Surrogate-model predictions

crystal & theory & remark & work of separation [J/m²] \\
\hline
InN (11-20)/LaCuO$_{2}$ (01-12) stack & ML-r2SCAN+rVV10 & - & 1.04 \\
R-3 BiI3(0001) on P-3m1 La2O3(0001) & ML-r2SCAN+rVV10 & - & 0.29 \\
Gd$_{2}$BiO$_{2}$ (001)/PdGa (100) stack & ML-r2SCAN+rVV10 & - & 2.28 \\
Ca$_{4}$Sb$_{2}$O (001)/ZnGa$_{2}$S$_{4}$ (100) stack & ML-r2SCAN+rVV10 & - & 0.36 \\
Ta$_{2}$C (0001)/hexagonal GaN (0001)A stack & ML-r2SCAN+rVV10 & this method failed a lab check: work of separation & 4.75 \\
Rh (111)/PrOI (001) stack & ML-r2SCAN+rVV10 & this method failed a lab check: work of separation & 0.62 \\
Cmcm HfGe2(021) on Pnma SrNbO3(100) & ML-r2SCAN+rVV10 & - & 1.99 \\
HoTe (100)/FeAl$_{3}$Si$_{2}$ (001) stack & ML-r2SCAN+rVV10 & - & 1.74 \\
MgPd (110)/TiB$_{2}$ (0001) stack & ML-r2SCAN+rVV10 & - & 3.68 \\
P4132 Ta3Al2C(100) on Fm-3m Pd(111) & ML-r2SCAN+rVV10 & - & 4.78 \\
I41/a CaZnF4(001) on I41/amd TiO2(112) & ML-r2SCAN+rVV10 & - & 1.59 \\
Cr$_{5}$B$_{3}$ (001)/AlAs (110) stack & ML-r2SCAN+rVV10 & this method failed a lab check: work of separation & 3.2 \\
Os(0001) on Sr-ended SrZrO3(010) (orthorhombic perovskite structure) & ML-r2SCAN+rVV10 & this method failed a lab check: a work of adhesion's change between two substrates & 0.99 \\
PtSn (10-10)/MnPt (110) stack & ML-r2SCAN+rVV10 & - & 2.38 \\
Cd (0001)/KAlF$_{4}$ (001) stack & ML-r2SCAN+rVV10 & this method failed a lab check: work of separation & 0.16 \\
Pm-3m PrCd(111) on Fm-3m LaBi(100) & ML-r2SCAN+rVV10 & - & 1.28 \\
HoTl (100)/GaSe (0001) (P6$_{3}$/mmc) stack & ML-r2SCAN+rVV10 & this method failed a lab check: work of separation & 1.27 \\
TiRu (100)/Ca$_{3}$PN (100) stack & ML-r2SCAN+rVV10 & this method failed a lab check: work of separation & 2.16 \\
PtSi (101)/MoP$_{2}$ (010) stack & ML-r2SCAN+rVV10 & - & 1.71 \\
Ir (100)/AlGaAs$_{2}$ (112) [zincblende (110)] stack & ML-r2SCAN+rVV10 & this method failed a lab check: work of separation & 3.76 \\
Zr$_{5}$Si$_{3}$ (10-11)/Pt (111) stack & ML-r2SCAN+rVV10 & - & 4.99 \\
Pmmn Cu3Al(100) on Pm-3m NdZn(110) & ML-r2SCAN+rVV10 & - & 2.47 \\
Cu (110)/CuS$_{2}$ (110) stack & ML-r2SCAN+rVV10 & - & 2.06 \\
Co$_{2}$MnGa (110)/Ir$_{2}$P (110) stack & ML-r2SCAN+rVV10 & - & 4.47 \\
InTe (100)/TiGe$_{2}$ (010) stack & ML-r2SCAN+rVV10 & - & 0.9 \\
Mo (100)/Ti$_{3}$AlC$_{2}$ (0001) stack & ML-r2SCAN+rVV10 & - & 4.25 \\
SrPd$_{5}$ (10-10)/TiTe$_{2}$ (0001) stack & ML-r2SCAN+rVV10 & - & 1.59 \\
Ca$_{3}$SnO (110)/rhombohedral CuAlO$_{2}$ (01-12) stack & ML-r2SCAN+rVV10 & - & 0.82 \\
Sr (111) coating on WSi$_{2}$ (110) (molybdenum disilicide type) & ML-r2SCAN+rVV10 & this method has passed no lab check, and failed one on pairs that react & 1.82 \\
InP (110)/Ag$_{2}$SeO$_{4}$ (011) stack & ML-r2SCAN+rVV10 & - & 1.14 \\
Bi$_{3}$Se$_{4}$ (0001)/Ti$_{2}$O (0001) stack & ML-r2SCAN+rVV10 & - & 3.32 \\
Ti$_{5}$Si$_{3}$ (10-10)/LaN (100) stack & ML-r2SCAN+rVV10 & this method failed a lab check: work of separation & 2.58 \\